Neural-network predictions for possibly hypothetical materials (not simulated directly).

We ran ML-r2SCAN on amorphous C74Mg26 oxide (remark: a learned potential made the glass) and found that its static relative permittivity is 5.49.
We ran ML-r2SCAN on amorphous Sn-Zn-Mg-O (cation ratio Sn:Zn:Mg = 53:28:19) (remark: a learned potential made the glass) and found that its static relative permittivity is 14.0.
When amorphous Sn64Si19Hf17 oxide is calculated with ML-r2SCAN (remark: a learned potential made the glass), the static relative permittivity is 13.0.
When amorphous Ga-Sn-Ge-O (cation ratio Ga:Sn:Ge = 42:31:27) is calculated with ML-r2SCAN (remark: a learned potential made the glass), the static relative permittivity is 11.6.